Machine-learning estimates, not calculations

At the estimated r2SCAN+rVV10 level, Co$_{2}$Si(100) on top of hexagonal CdSe(11$\bar{2}$0) (remark: this method failed a lab check: work of separation) shows a work per unit area to separate the interface into two free surfaces of 1.9 J/m².

According to estimated r2SCAN+rVV10, Y$_{2}$BiO$_{2}$(001) on top of CaZnF$_{4}$(001) (remark: this method failed a lab check: work of separation) has a work per unit area to separate the interface into two free surfaces of 2.6 J/m².

According to estimated r2SCAN+rVV10, LaSe(100) on top of SrMg$_{2}$As$_{2}$(10$\bar{1}$1) (remark: this method failed a lab check: work of separation) has a work per unit area to separate the interface into two free surfaces of 1 J/m².

At the estimated r2SCAN+rVV10 level, TiAl$_{3}$(112) on top of ZrB$_{12}$(100) shows a work per unit area to separate the interface into two free surfaces of 3.8 J/m².

According to estimated r2SCAN+rVV10, the Li(110)–α-cristobalite-type SiO$_{2}$(101) interface (remark: this method failed a lab check: a work of adhesion's change between two substrates) has a reversible work per unit area to separate the interface into two free surfaces of 0.4 J/m².

At the estimated r2SCAN+rVV10 level, F-43m SiGe(110) on R3c BiFeO3(11-20) shows a work per unit area to separate the interface into two free surfaces of 2.4 J/m².

According to estimated r2SCAN+rVV10, Ag$_{4}$SiO$_{4}$(101) on top of BaSe$_{3}$(101) has a work per unit area to separate the interface into two free surfaces of 1.3 J/m².

According to estimated r2SCAN+rVV10, Cr$_{3}$C$_{2}$(001) on top of Cu$_{3}$VSe$_{4}$(100) (remark: this method failed a lab check: work of separation) has a work per unit area to separate the interface into two free surfaces of 1.8 J/m².

At the estimated r2SCAN+rVV10 level, Li$_{2}$Se(110) on top of PrOBr(001) shows a work per unit area to separate the interface into two free surfaces of 0.3 J/m².

According to estimated r2SCAN+rVV10, Fd-3m SrPd2(111) on P63/mmc Ti2InN(0001) has a work per unit area to separate the interface into two free surfaces of 2.7 J/m².

At the estimated r2SCAN+rVV10 level, Re(10$\bar{1}$0) on top of AuSn$_{4}$(010) shows a work per unit area to separate the interface into two free surfaces of 2.7 J/m².

According to estimated r2SCAN+rVV10, NdAlO$_{3}$(10$\bar{1}$1) on top of c-BN(111)A has a work per unit area to separate the interface into two free surfaces of 2.6 J/m².

At the estimated r2SCAN+rVV10 level, P63/mmc Pt2B(0001) on I4/mmm Bi2O2Te(101) (remark: this method failed a lab check: work of separation) shows a work per unit area to separate the interface into two free surfaces of 1.6 J/m².

At the estimated r2SCAN+rVV10 level, ThRh$_{3}$(110) on top of In(001) shows a work per unit area to separate the interface into two free surfaces of 3.5 J/m².

According to estimated r2SCAN+rVV10, fcc Co(111) on top of LaSeF(10$\bar{1}$0) (remark: this method failed a lab check: work of separation) has a work per unit area to separate the interface into two free surfaces of 0.5 J/m².

According to estimated r2SCAN+rVV10, P63/mmc NiSb(10-10) on Fm-3m BaO(100) (remark: this method failed a lab check: work of separation) has a work per unit area to separate the interface into two free surfaces of 0.8 J/m².